Approximate values from a learned model for possibly hypothetical materials (not first-principles results)

[ML-HSE06 with spin–orbit coupling] junction between InAlAs (In content 56.25%) and InAlP (In content 25%), strained to GaAs (001) (remark: this method failed a lab check): ΔEc (In0.25Al0.75P relative to In0.5625Al0.4375As) = -0.10 eV
[ML-HSE06 with spin–orbit coupling] In0.1875Ga0.8125As0.4375Sb0.5625/In0.0625Ga0.9375Sb on InAs(001) (remark: this method failed a lab check): ΔEc (In0.0625Ga0.9375Sb relative to In0.1875Ga0.8125As0.4375Sb0.5625) = 0.40 eV
[ML-HSE06 with spin–orbit coupling] junction between In0.125Al0.875As0.0625P0.125Sb0.8125 and InPSb (Sb content 43.75%), strained to InP (001) (remark: this method failed a lab check): ΔEc (InP0.5625Sb0.4375 relative to In0.125Al0.875As0.0625P0.125Sb0.8125) = -0.54 eV
[ML-HSE06 with spin–orbit coupling] junction between Al0.8125Ga0.1875As0.75Sb0.25 and CdMgS (Cd content 25%), strained to Al0.8125Ga0.1875As (110) (remark: this method failed a lab check): ΔEc (Cd0.25Mg0.75S relative to Al0.8125Ga0.1875As0.75Sb0.25) = -0.09 eV
[ML-HSE06 with spin–orbit coupling] junction between InAsP (P content 43.75%) and GaSb, strained to AlAs0.375Sb0.625 (001) (remark: this method failed a lab check): ΔEc (GaSb relative to InAs0.5625P0.4375) = 0.79 eV
[ML-HSE06 with spin–orbit coupling] In0.5625Ga0.4375As/Zn0.25Mg0.75S on GaAs(110) (remark: this method failed a lab check): ΔEc (Zn0.25Mg0.75S relative to In0.5625Ga0.4375As) = 0.77 eV
[ML-HSE06 with spin–orbit coupling] junction between MgSSe (Se content 68.75%) and ZnMgSe (Zn content 37.5%), strained to InP (001) (remark: this method failed a lab check): ΔEc (Zn0.375Mg0.625Se relative to MgS0.3125Se0.6875) = -0.26 eV
[ML-HSE06 with spin–orbit coupling] junction between SiGe (Ge content 84.375%) and SiGe (Ge content 34.375%), strained to Ge0.9Sn0.1 (001) (remark: this method failed a lab check): ΔEc (Si0.65625Ge0.34375 relative to Si0.15625Ge0.84375) = -0.47 eV